Throughout this document, values are a machine-learned model's estimates of what the named functional would produce, not calculations or measurements. Some random noise has been added.

Property: pair binding energy (neutral charge states, negative if unbound); system: the nearest-neighbour configuration of Ni substituting for B and a single As vacancy in zinc-blende BAs; surrogate HSE06 value: 3.3 eV.
If you need the defect binding energy (pair and separate parts all uncharged, positive means bound) for substitutional Fe on the Si site immediately neighbouring Y on the Si sublattice in SiGe, ordered as zinc blende (the real alloy is random), surrogate HSE06 gives 0.74 eV.
For reference, the surrogate r2SCAN interface segregation energy for the Ge-on-Si substitution at the junction of ScZn and Si(001) (remark: an idealized interface) is -0.41 eV.
Estimated incremental interstitial binding energy for interstitial Nb trapped by a single TeV defect in Si (Fd-3m) (remark: all defects neutral) (surrogate HSE06): about 3.1 eV.
[surrogate r2SCAN] The dopant segregation energy for a substitutional B atom at the Si(110) face beneath a layer of Rh2Si (Co2Si type) (remark: an idealized interface) is about -0.5 eV.
Surrogate r2SCAN puts the segregation energy per atom (most stable interface position minus a position inside the semiconductor) for one Ru atom in an interstitial position at the boundary between Si(001) and a film of BaGe (remark: an idealized interface) at -1.00 eV.
Note on the Zn interstitial paired with the Sc-on-Si substitution at nearest-neighbour distance in SiGe, ordered as zinc blende (the real alloy is random): pairing energy (isolated neutral defects minus neutral pair, positive if bound) with surrogate HSE06 is 3.26 eV.
Surrogate r2SCAN+rVV10 interfacial work of separation for Os(0001) bonded to ReB2(11-20) (rhenium diboride structure) with 4.0 atoms of S per square nanometre in between (remark: this method has passed no lab check, and failed one on pairs that react): 2.93 J/m2.
Within the surrogate HSE06 approximation, the pair dissociation energy (energy needed to split the neutral pair into isolated neutral defects) for Si on the Mo sublattice directly beside the Te_S substitutional defect in monolayer MoS2 takes the value 0.7 eV.
The surrogate r2SCAN+rVV10 functional places the work of separation (relaxed separated slabs minus the joined interface, per unit area, with the impurity on its preferred side) for RuAl(110) in contact with spinel-type MgAl2O4(001) across an interface containing 11.5 atoms/nm² of C (remark: this method failed a lab check: a work of adhesion's change between two substrates) at 0.2 J/m².
Evaluating the separation energy per unit area (after relaxation, impurity kept on the side that minimizes the energy) for an overlayer of Pt(111) on MgGa2O4(001) (spinel structure) with 4.3 O atoms per square nanometre at the buried interface (remark: not checked against measurements) with surrogate r2SCAN gives 0.4 J/m2.
For fluorite-type CaF2(111) coated with Nb(110), with N at a dose of 1.3e15 cm^-2 at the boundary (remark: not checked against measurements), the surrogate r2SCAN interfacial work of separation (both surfaces relaxed, impurity retained by the one that binds it more strongly) is 0.55 J/m2.
Note on Y occupying one Ge site immediately neighbouring Cl substituting for O in GeO2 (P42/mnm): neutral-pair binding energy with surrogate HSE06 is 3.24 eV.
For Se at a site normally held by Si at the interface that Si(001) forms with Zr3In (remark: an idealized interface), the segregation energy per atom (most stable interface position minus a position inside the semiconductor) expected from surrogate r2SCAN is -2.9 eV.
